formula; space group; case; functional; remark; result
CdBON; R-3c; Sn on Cd's site; an ML model of the study of a defect (r2SCAN, against HSE06's band edges); further charges may be stable; defect's formation energy in mid-gap, under the growth that favours it 0.50 eV
Ba3Al2F12; Pnnm; O replacing F (O_F), in the growth that favours it most; ML-r2SCAN with HSE06 band edges; further charges may be stable; formation energy with Fermi level in mid gap 0.40 eV
Sr3Al3SbSi2O14; P321; Zn interstitial (Zn_i); an ML model of the study of a defect (r2SCAN, against HSE06's band edges); further charges may be stable; defect's formation energy in mid-gap, under the growth that favours it 2.56 eV
Sn2GeO4; Pbam; Si replacing Ge (Si_Ge), in the growth that favours it most; ML-r2SCAN with HSE06 band edges; further charges may be stable; formation energy with Fermi level in mid gap 0.96 eV
Mg2ZnS3; Cc; Br on S's site; an ML model of the study of a defect (r2SCAN, against HSE06's band edges); further charges may be stable; defect's formation energy in mid-gap, under the growth that favours it 0.24 eV
HgZn7Se8; F-43m; Al replacing Zn (Al_Zn), in the growth that favours it most; ML-r2SCAN with HSE06 band edges; further charges may be stable; formation energy with Fermi level in mid gap -0.01 eV
AlF3; Pnma; C interstitial (C_i); an ML model of the study of a defect (r2SCAN, against HSE06's band edges); further charges may be stable; defect's formation energy in mid-gap, under the growth that favours it 5.99 eV
SrCa3O4; Pm-3m; Al interstitial (Al_i); an ML model of the study of a defect (r2SCAN, against HSE06's band edges); further charges may be stable; defect's formation energy in mid-gap, under the growth that favours it 1.71 eV
Ca6SnO8; Fm-3m; Cl replacing O (Cl_O), in the growth that favours it most; ML-r2SCAN with HSE06 band edges; further charges may be stable; formation energy with Fermi level in mid gap 0.68 eV
Bi12SnO20; I23; F interstitial (F_i); an ML model of the study of a defect (r2SCAN, against HSE06's band edges); further charges may be stable; defect's formation energy in mid-gap, under the growth that favours it 0.89 eV
cubic HfW2O8; -; Nb replacing W (Nb_W), in the growth that favours it most; ML-r2SCAN with HSE06 band edges; further charges may be stable; formation energy with Fermi level in mid gap 1.21 eV
Mg3Cd2SiSnSb2As8; P2_1/c; Ni replacing Sn (Ni_Sn), in the growth that favours it most; ML-r2SCAN+rVV10 with HSE06 band edges; further charges may be stable; formation energy with Fermi level in mid gap 1.78 eV
NaAlTe2; I-42d; Al-on-Te antisite (Al_Te), in the growth that favours it most; ML-r2SCAN+rVV10 with HSE06 band edges; further charges may be stable; formation energy with Fermi level in mid gap 2.86 eV
RbAgSe4; P2_12_12_1; N replacing Se (N_Se), in the growth that favours it most; ML-r2SCAN+rVV10 with HSE06 band edges; further charges may be stable; formation energy with Fermi level in mid gap 3.33 eV
GeO2; C2/c; F replacing O (F_O), in the growth that favours it most; ML-r2SCAN with HSE06 band edges; further charges may be stable; formation energy with Fermi level in mid gap 0.32 eV
GaSiTe; P6_3mc; Sb replacing Te (Sb_Te); an ML model of the study of a defect (r2SCAN+rVV10, against HSE06's band edges); further charges may be stable; defect's formation energy in mid-gap, under the growth that favours it 0.30 eV
antiperovskite Sr3GeO; Pnma; Y replacing Sr (Y_Sr), in the growth that favours it most; ML-r2SCAN+rVV10 with HSE06 band edges; further charges may be stable; formation energy with Fermi level in mid gap 0.38 eV
AgGeSeBr; Pmma; H interstitial (H_i), in the growth that favours it most; ML-r2SCAN+rVV10 with HSE06 band edges; further charges may be stable; formation energy with Fermi level in mid gap 1.41 eV
ZnSiAsP; Cc; As on Si's site, in the growth that favours it most; ML-r2SCAN+rVV10 with HSE06 band edges; further charges may be stable; formation energy with Fermi level in mid gap 1.06 eV
InGa2P3; Cc; In-on-Ga antisite (In_Ga), in the growth that favours it most; ML-r2SCAN with HSE06 band edges; further charges may be stable; formation energy with Fermi level in mid gap 0.06 eV
NbSbO4; Pna2_1; Ti replacing Nb (Ti_Nb), in the growth that favours it most; ML-r2SCAN with HSE06 band edges; further charges may be stable; formation energy with Fermi level in mid gap -0.19 eV
TlBiO2; C2/c; Bi on Tl's site, in the growth that favours it most; ML-r2SCAN with HSE06 band edges; further charges may be stable; formation energy with Fermi level in mid gap 0.03 eV
HfGe2N4; R-3m; Hf vacancy (V_Hf), in the growth that favours it most; ML-r2SCAN+rVV10 with HSE06 band edges; further charges may be stable; formation energy with Fermi level in mid gap 6.95 eV
InGaSb2; P-4m2; Mo replacing Sb (Mo_Sb); an ML model of the study of a defect (r2SCAN+rVV10, against HSE06's band edges); further charges may be stable; defect's formation energy in mid-gap, under the growth that favours it 3.09 eV